a-Ti–Si–O–N (21.4 at.% Ti, 16.1 at.% Si, 37.5 at.% O and 25 at.% N) was studied in ML-r2SCAN (remark: a learned potential made the glass), where its predicted electronic band gap taking tail states into account equals 1.90 eV. Within ML-HSE06, a-GeSiSe (atomic ratio Ge:Si:Se = 19:18:63) (remark: a learned potential made the glass) is found to have a predicted Eg excluding tail states of 2.47 eV. Within ML-HSE06, a-Si23Al8.6Ta2.7O65.7 (remark: a learned potential made the glass) is found to have a predicted electronic band gap taking tail states into account of 5.36 eV. Within ML-HSE06, a-Si21.2Al12.4Ti1.8O64.6 (remark: a learned potential made the glass) is found to have a predicted electronic band gap taking tail states into account of 4.74 eV. a-Si17.3Sc11.9Sr9.2O61.6 was studied in ML-HSE06 (remark: a learned potential made the glass), where its predicted electronic band gap taking tail states into account equals 5.55 eV. a-GeTeSe (atomic ratio Ge:Te:Se = 51:17:32) was studied in ML-HSE06 (remark: a learned potential made the glass), where its predicted Eg excluding tail states equals 1.53 eV. a-Si22.3Mg7.9Ti5.8O64 was studied in ML-HSE06 (remark: a learned potential made the glass), where its predicted electronic band gap taking tail states into account equals 4.47 eV. a-Sr19Si17.3Sc4O59.7 was studied in ML-r2SCAN (remark: a learned potential made the glass), where its predicted electronic band gap taking tail states into account equals 4.27 eV. amorphous Se29Ga21Si6Te30S14 was studied in ML-r2SCAN+D3 (remark: a learned potential made the glass), where its predicted Eg excluding tail states equals 1.25 eV. Within ML-r2SCAN+D3, a-GeSbSe (atomic ratio Ge:Sb:Se = 24:4:72) (remark: a learned potential made the glass) is found to have a predicted Eg excluding tail states of 1.74 eV. Within ML-HSE06, a-Mg–Si–Ta–Al–O–N (13.9 at.% Mg, 11.5 at.% Si, 10.6 at.% Ta, 4.9 at.% Al, 35.4 at.% O and 23.6 at.% N) (remark: a learned potential made the glass) is found to have a predicted electronic band gap taking tail states into account of 3.67 eV. amorphous Sb31Si3Se44Te22 was studied in ML-HSE06 (remark: a learned potential made the glass), where its predicted Eg excluding tail states equals 1.58 eV. Within ML-r2SCAN, a-Si19.9Li15.6Al6.8O57.7 (remark: a learned potential made the glass) is found to have a predicted electronic band gap taking tail states into account of 4.36 eV. a-AsTeS (atomic ratio As:Te:S = 28:69:3) was studied in ML-HSE06 (remark: a learned potential made the glass), where its predicted Eg excluding tail states equals 1.27 eV. a-GaGeSe (atomic ratio Ga:Ge:Se = 11:39:50) was studied in ML-HSE06 (remark: a learned potential made the glass), where its predicted Eg excluding tail states equals 1.91 eV. Within ML-r2SCAN, a-Al18.8Mg13.1Si9O59.2 (remark: a learned potential made the glass) is found to have a predicted electronic band gap taking tail states into account of 4.05 eV. Within ML-r2SCAN, a-Ge29.1Mg6.4O64.5 (remark: a learned potential made the glass) is found to have a predicted electronic band gap taking tail states into account of 3.43 eV. amorphous Si72Al17Y11 oxynitride with 5% N was studied in ML-r2SCAN (remark: a learned potential made the glass), where its predicted electronic band gap taking tail states into account equals 4.25 eV. Within ML-HSE06, a-W15.7Si8.2Sr6.3O69.8 (remark: a learned potential made the glass) is found to have a predicted electronic band gap taking tail states into account of 4.38 eV. amorphous Si23Ge3Te55Se19 was studied in ML-r2SCAN+D3 (remark: a learned potential made the glass), where its predicted Eg excluding tail states equals 1.33 eV. Within ML-r2SCAN, a-Al19.6Si10.4Ti4.8Y2.2O63 (remark: a learned potential made the glass) is found to have a predicted electronic band gap taking tail states into account of 3.24 eV. a-Si–Y–La–O–N (31.6 at.% Si, 4.6 at.% Y, 1.9 at.% La, 40.3 at.% O and 21.7 at.% N) was studied in ML-r2SCAN (remark: a learned potential made the glass), where its predicted electronic band gap taking tail states into account equals 3.46 eV. amorphous As51Ga7Si6Se25Te11 was studied in ML-r2SCAN+D3 (remark: a learned potential made the glass), where its predicted Eg excluding tail states equals 1.39 eV. Within ML-r2SCAN, amorphous Se73Ta27 oxide (remark: a learned potential made the glass) is found to have a predicted electronic band gap taking tail states into account of 3.08 eV.